| Crystal | Symmetry | Method | Resistivity × MFP along the best axis [×10⁻¹⁶ Ω m²] |
|---|---|---|---|
| hexagonal AsMgRh | P-62m, No. 189 | ML-r²SCAN | 7.8 |